Estimates for ideal, clean interfaces

crystal  theory  remark  work of separation [J/m²]
Ti3InN(100) (Pm-3m)/ZnCr2O4(100) (Fd-3m) stack  ML-r²SCAN+rVV10  this method failed a lab check: work of separation  4.2
Ir2Si(010) (Pnma)/HfB12(100) (Fm-3m) stack  ML-r²SCAN+rVV10  -  4.5
HfW2(111) (Fd-3m)/HfIr3(111) (Pm-3m) stack  ML-r²SCAN+rVV10  -  6.1
Pm-3m ScRh3(111) on Fd-3m SrPd2(111)  ML-r²SCAN+rVV10  -  2.8
Im-3m Li(110) on Im-3m W(100)  ML-r²SCAN+rVV10  -  2.3
NaLuS2(0001) (R-3m)/ZrS2(0001) (P-3m1) stack  ML-r²SCAN+rVV10  -  0.6
WN(10-12) (P-6m2)/In(101) (I4/mmm) stack  ML-r²SCAN+rVV10  -  2.8
RbAlF4(100) (P4/mbm)/SiC(111)B (F-43m) stack  ML-r²SCAN+rVV10  -  1.1
CoCr2O4(100) (Fd-3m)/ZnSnP2(100) (I-42d) stack  ML-r²SCAN+rVV10  -  1.6
Pm-3m FeCo(110) on P63/mmc Re(10-10)  ML-r²SCAN+rVV10  -  4.7
YFeO3(110) (Pnma)/Te2O5(001) (P2_1) stack  ML-r²SCAN+rVV10  -  1.3
Ni3Se2(01-12) (R32)/TiTc(100) (Pm-3m) stack  ML-r²SCAN+rVV10  -  3.1
R-3m Bi2Te2Se(0001) on Fm-3m Ar(111)  ML-r²SCAN+rVV10  -  0.2
TlI(010) (Cmcm)/AlGaN2(010) (Pmc2_1) [wurtzite (10-10)] stack  ML-r²SCAN+rVV10  -  0.8
Fm-3m Au(100) on Pnma Ni2Si(101)  ML-r²SCAN+rVV10  -  2.9
Pm-3m K3AuO(100) on I4/mmm Ba2ZrS4(001)  ML-r²SCAN+rVV10  -  0.5
P63/mmc Ta2GaC(0001) on P63mc BeO(0001)B  ML-r²SCAN+rVV10  this method failed a lab check: work of separation  2.1
Fd-3m Bi2Ir2O7(100) on Im-3m Mo(100)  ML-r²SCAN+rVV10  -  4
CuAl(10-1) (C2/m)/Ta(110) (Im-3m) stack  ML-r²SCAN+rVV10  -  3.6
Pm-3m ScPt(111) on Pm-3m YPt3(110)  ML-r²SCAN+rVV10  -  4.6
VN(100) (Fm-3m)/TaC(100) (Fm-3m) stack  ML-r²SCAN+rVV10  -  1.5
LaZn5(11-21) (P6/mmm)/Ca2Si(001) (Pnma) stack  ML-r²SCAN+rVV10  this method failed a lab check: work of separation  1.7
Hf(10-10) (P6_3/mmc)/CsPbF3(100) (Pm-3m) stack  ML-r²SCAN+rVV10  this method failed a lab check: work of separation  2.4
V3Sb(110) (Pm-3n)/ScNi2(110) (Fd-3m) stack  ML-r²SCAN+rVV10  -  5.9